Note: every value here is a machine-learned estimate of the named method's result; none was calculated or measured. Some random noise has been added.

With the ML-estimated r2SCAN functional, the segregation energy per atom (most stable interface position minus a position inside the semiconductor) for substitutional Mg on the Ge site at an interface site in the NiSi/Ge (110) stack (remark: an idealized interface) works out to -1.2 eV.
[ML-estimated HSE06] The total binding energy (energy released on assembling the neutral cluster from isolated neutral defects) for a dopant-vacancy complex of composition CBi3V in diamond cubic Si (Fd-3m) is about 6.1 eV.
Modelling Cd on Si's site next to Sr on Si's site in diamond cubic Si (Fd-3m) with ML-estimated HSE06, one finds that the complex binding energy (neutral pair from neutral constituents, energy cost of separating the pair) is about 1.76 eV.
Entry for a complex of Zr on a lattice site and Ru on a lattice site in Ge: ML-estimated HSE06 E_bind (energy cost of separating the pair) for neutral pair from neutral constituents = 1.3 eV.
With exchange and correlation described by ML-estimated HSE06, the pair binding energy (energy released on pairing) for neutral defects for the N_Si-Sc_Si associate in zinc blende SiGe (F-43m, #216, an ordered alloy) is about 1.1 eV.
Within the ML-estimated r2SCAN+rVV10 approximation, the relaxed work of separation for TiAl (101) in contact with Ti-terminated Ti₅Si₃ (101̄1) across an interface containing 6.6e14 atoms/cm² of H (remark: this method has passed no lab check, and failed one on pairs that react) takes the value about 2.97 J/m².
For the Co_Ge-Ta_Ge complex in Ge, ML-estimated HSE06 gives the pairing energy (neutral defects, positive = bound) as 2.0 eV.
The entry for the F_i-Nb_i complex in diamond cubic silicon records the ML-estimated HSE06 complex binding energy (neutral defects, positive if bound) as 0.93 eV.
We report the ML-estimated HSE06 pair binding energy (positive = bound) for neutral defects for the Fe–N complex (Fe$_\text{i}$–N$_\text{Sb}$) in GaSb as about 2.4 eV.
